According to ML-HSE06 hybrid DFT, triclinic Ca2Ti2InKrF17 (P-1) has a predicted band gap of 5.11 eV.
According to ML-HSE06 hybrid DFT, trigonal LiCd3SiSe4Br3 (P-3) has a predicted band gap of 2.82 eV.
According to ML-HSE06 hybrid DFT, orthorhombic CdScInO4 (Imma) has a predicted band gap of 3.48 eV.
At the ML-HSE06 hybrid DFT level, triclinic Rb3CuO3 (P-1) shows a predicted band gap of 2.72 eV.
At the ML-HSE06 hybrid DFT level, trigonal Sr2LaIr27PdO9 (P3m1) shows a predicted band gap of 0.00 eV.
At the ML-HSE06 hybrid DFT level, triclinic C18H22CuY4O8Se2 (P-1) shows a predicted band gap of 2.89 eV.
According to ML-DD-RSH-CAM, orthorhombic In3BO6 (Pnma) has a predicted band gap of 4.57 eV.
At the ML-HSE06 hybrid DFT level, C36H34N4O4 (P-1) shows a predicted band gap of 2.99 eV.
According to ML-HSE06 hybrid DFT, rhombohedral LiSr4Y3Se8 (R-3m) has a predicted band gap of 0.00 eV.
According to ML-HSE06 hybrid DFT, trigonal Sr3Cu2IrO9 (P-3m1) has a predicted band gap of 0.32 eV.
At the ML-HSE06 hybrid DFT level, Zn2WS4(SeS3) (P21) shows a predicted band gap of 2.39 eV.
According to ML-HSE06 hybrid DFT, trigonal Li3LaBi2 (P-3m1) has a predicted band gap of 0.26 eV.
According to ML-DD-r2SCANH with spin-orbit coupling, tetragonal ordered TlIn0.5Al0.5Te2 (I-42m) has a predicted band gap of 1.08 eV.
At the ML-G0W0 with spin-orbit coupling level, orthorhombic Ag2SnTe3 (Cmc2_1) shows a predicted band gap of 0.44 eV.
At the ML-HSE06 hybrid DFT level, monoclinic Ni2PdY2 (C2/m) shows a predicted band gap of 0.00 eV.
At the ML-HSE06 hybrid DFT level, rhombohedral Li3Ca3NbO7 (R3) shows a predicted band gap of 5.32 eV.
At the ML-HSE06 hybrid DFT level, K4ScSb3S16 (P21/c) shows a predicted band gap of 2.67 eV.
At the ML-HSE06 hybrid DFT level, triclinic In3Fe3As2O14 (P1) shows a predicted band gap of 3.24 eV.
According to ML-HSE06 hybrid DFT, orthorhombic IrSi3As3 (Pbam) has a predicted band gap of 1.35 eV.
At the ML-HSE06 hybrid DFT level, trigonal Bi2O2I (P-3m1) shows a predicted band gap of 0.00 eV.
At the ML-HSE06 hybrid DFT level, orthorhombic SrSiO2(OH)2 (Fdd2) shows a predicted band gap of 6.81 eV.
According to ML-DD-r2SCANH with spin-orbit coupling, trigonal ZrPd2Se6 (P-31m) has a predicted band gap of 0.37 eV.
At the ML-HSE06 hybrid DFT level, monoclinic Rb2Y2USe6 (C2/m) shows a predicted band gap of 2.55 eV.
At the ML-HSE06 hybrid DFT level, monoclinic Sr8NiZn2 (C2/m) shows a predicted band gap of 0.00 eV.